README: all listed values are machine-learned estimates of what the stated method would give and should not be cited as calculations or measurements. Some random noise has been added.

Estimated r2SCAN relaxed film-substrate work of separation for the CuZn(110)/Zr-ended Zr2SnC(0001) (211 MAX structure) boundary decorated with C at an areal density of 10.2 nm^-2 (remark: not checked against measurements): 2.32 J/m².
Result for TiAl(101) on HfO2(111) (baddeleyite structure) with 11.3 Mn atoms per square nanometre between them (remark: this method failed a lab check: a work of adhesion's change between two substrates), estimated r2SCAN+rVV10 level, film-substrate work of separation (including relaxation, with the impurity remaining on the surface where it is more stable): 2.16 J/m2.
We report the estimated r2SCAN relaxed separation energy per unit area for a layer of TiN(001) on a substrate of caesium chloride-type RuSi(110) with B at a dose of 1.4e15 cm^-2 sandwiched between them (remark: not checked against measurements) as about 1.47 J/m².
The estimated r2SCAN result for the relaxed film-substrate work of separation of a layer of Ir(111) on a substrate of V-ended VB2(0001) (aluminium diboride structure) with 3.7 F atoms per square nanometre sandwiched between them (remark: not checked against measurements) is 2.9 J/m2.
What does estimated r2SCAN+rVV10 give for the relaxed film-substrate work of separation of In(101) in contact with TiSi-ended Mn5Si3-type Ti5Si3(0001) across an interface containing an amount of F equivalent to 0.81 ML (remark: this method has passed no lab check, and failed one on pairs that react)? about 0.9 J/m2.
